Estimates for ideal, clean interfaces

formula & theory & remark & ideal work of separation [J/m^2] \\
\hline
yttrium antimonide (100) [Fm3̄m]/V₈N(110) [P4₂/mnm] interface & ML-estimated r2SCAN+rVV10 & - & 2.6 \\
I41/amd TbPO4(110) on R-3m CuInO2(01-12) & ML-estimated r2SCAN+rVV10 & - & 0.9 \\
interface between potassium(110) and yttrium monosilicide (111) (CrB structure) & ML-estimated r2SCAN+rVV10 & this method has passed no lab check, and failed one on pairs that react & 0.6 \\
PtCoO₂(0001) [R3̄m]/neodymium oxide (0001) [P3̄m1] interface & ML-estimated r2SCAN+rVV10 & this method failed a lab check: work of separation & 2.7 \\
Pm-3n V3Sn(111) on Pmn21 WTe2(001) & ML-estimated r2SCAN+rVV10 & - & 1.7 \\
interface between yttrium(0001) and osmium dioxide (110) (rutile structure) & ML-estimated r2SCAN+rVV10 & this method has passed no lab check, and failed one on pairs that react & 5.1 \\
SnF₃(100) [Fm3̄m]/InGaSb₂(100) [P4̄m2] [zincblende (110)] interface & ML-estimated r2SCAN+rVV10 & - & 0.4 \\
cadmium selenide (110) [F4̄3m]/Ba₂ZrO₄(110) [I4/mmm] interface & ML-estimated r2SCAN+rVV10 & - & 0.6 \\